Compound; Symmetry; System; Method; Result
tetragonal CoB; P4/m, tetragonal; -; ML-r²SCAN; unscreened free-carrier plasma energy ħω_p 2.19 eV
triclinic Sn3Ca8Sr4GeH8; P-1, triclinic; -; ML-r²SCAN; energy of cohesion 3.01 eV atom⁻¹
monoclinic AlWO4(20-1)/orthorhombic CsPbBr3(010) heterojunction; -; -; ML-r2SCAN+rVV10 with HSE06 band edges; conduction band discontinuity ΔE_c (positive if higher in the film) -1.02 eV
Fm-3m Pd(100) on Pm-3m SrMg(100); -; -; ML-r2SCAN+rVV10; work function of the film minus that of the substrate 1.88 eV
orthorhombic FeAc3O7; Cmcm, orthorhombic; -; ML-r2SCAN+U; Θ_D 332 K
orthorhombic GaNi5B2; Immm, orthorhombic; -; ML-r²SCAN; energy of the lowest-lying plasmon 18.9 eV
hexagonal Au3Gd9Cs2O22; P-6c2, hexagonal; neutral O monovacancy (V_{O}); ML-r²SCAN; change in total supercell magnetisation on introducing a vacancy -0.001 μB
Al3Ti4; R-3; -; ML-r²SCAN; mean ε2 over 800–2500 nm (interband only, no Drude term) 41.3